Neural-network predictions for possibly hypothetical materials (not simulated directly)

crystal & symmetry & case & theory & remark & result \\
\hline
monolayer MoTe2 on an Au(111) electrode & - & - & ML-r2SCAN+rVV10 with HSE06 band edges & this method failed a lab check & electron Schottky barrier 0.62 eV \\
Ta2MnAu3 & P63/mmc, #194 & - & ML-r2SCAN+rVV10 & - & shear elastic modulus 73 GPa \\
I4/m XeIF7(001) on P42/mnm SnO2(100) & - & - & ML-r2SCAN+rVV10 with HSE06 band edges & - & valence-band edge of XeIF7 above that of SnO2 -1.39 eV \\
YNi2Si2 & C2/m, #12 & (010) slab & ML-r2SCAN+rVV10 & - & work function Φ 4.16 eV \\
glassy HfO2–SiO2 (96 mol% HfO2, 4 mol% SiO2) & - & - & ML-r2SCAN with HSE06's shift & a learned potential made the glass; this method failed a lab check & predicted Tauc optical gap 5.51 eV \\
AsP2N3O3 & P21, #4 & - & ML-r2SCAN & - & B0 32.1 GPa \\
RuSbTe & P21/c, #14 & N-on-Te substitution & ML-r2SCAN with HSE06 band edges & further charges may be stable & (0/1-) defect level above the top of the valence band 0.59 eV \\
Fm-3m BaTe(100) on Fm-3m NaBr(100) & - & - & ML-r2SCAN+rVV10 & this method failed a lab check & work of separation (WoS) 0.39 J/m^2 \\
NaMgScF6 & P31m, #157 & - & ML-r2SCAN & - & electron band mass 25.1 m_e \\
CoIn3 & P63/mmc, #194 & neutral In vacancy, In-rich & ML-r2SCAN & - & E_f 0.51 eV \\
Ba2Ti3AgSn4 & P-4m2, #115 & - & ML-r2SCAN & - & plasma energy ħω_p 1.63 eV \\
La4RhSn2 & P21/m & - & ML-r2SCAN & - & formation enthalpy -0.82 eV per atom \\
glassy Sr0.72Mg0.28O0.71N0.19 & - & - & ML-r2SCAN & a learned potential made the glass & static relative permittivity 14.9 \\
CaNiLi3 & I4mm, #107 & - & ML-PBEsol & - & shear elastic modulus 11.1 GPa \\
LaY3Al3Pd & C2/c, #15 & - & ML-r2SCAN & - & plasma energy ħω_p 2.11 eV \\
AsON & Cc, #9 & (111) slab & ML-r2SCAN & - & ionisation energy 6.71 eV \\
HgPbP14 & Pnma & Si on P's site, in the growth that favours it most & ML-r2SCAN with HSE06 band edges & further charges may be stable & E_form (EF at midgap) 1.03 eV \\
SrLa2Te4 & I-42d & - & ML-G0W0 with spin-orbit coupling & - & predicted electronic band gap 2.07 eV \\
Tl2ThCl6 & Fm-3m, #225 & - & ML-r2SCAN and r2SCAN+rVV10 & - & static dielectric constant 14.7 \\
glassy Ga2O3–Sc2O3 (63 mol% Ga2O3, 37 mol% Sc2O3) & - & - & ML-r2SCAN & a learned potential made the glass & formation energy -2.71 eV per atom \\
K2CaP2N4O2 & P1, #1 & - & ML-r2SCAN & - & isotope-pure κph at room temperature, averaged over directions (BTE, r2SCAN) 1.65 W/(m K) \\
IrSiAsP & P21/c, #14 & - & ML-r2SCAN & - & isotope-pure κph at room temperature, averaged over directions (BTE, r2SCAN) 29.8 W/(m K) \\
CuTeGaO4 & P21/m & - & ML-r2SCAN & without LO-TO splitting & highest optical phonon frequency at Γ 736 1/cm \\
PdCu5Al2 & Pbam, #55 & - & ML-r2SCAN & - & shear elastic modulus 53 GPa \\
Sr16TiMn6TcO32 & Cc & - & ML-HSE06 & - & predicted electronic band gap 1.96 eV \\
Ag3In/GaN(10-10) metal-semiconductor junction & - & - & ML-r2SCAN with HSE06 band edges & this method failed a lab check & electron Schottky barrier 1.24 eV \\
AlHfBO5 & P-1, #2 & (001) slab & ML-r2SCAN & - & E_surf 1.13 J/m^2 \\
Zr3N2S & P63/mmc & - & ML-r2SCAN & - & plasma energy ħω_p 3.33 eV \\
Cu4NiS4 & I-42m, #121 & (102) slab & ML-LDA & - & work function Φ 5.80 eV \\
Na12Li8Ca2Zn3H15N15 & R3 & - & ML-r2SCAN & - & electron band mass 0.43 m_e \\
LiYbAlF6 & P-31c, #163 & - & ML-r2SCAN & - & formation enthalpy -3.75 eV per atom \\
NbCrIrPt & Pmmm & - & ML-r2SCAN & - & shear elastic modulus 130 GPa \\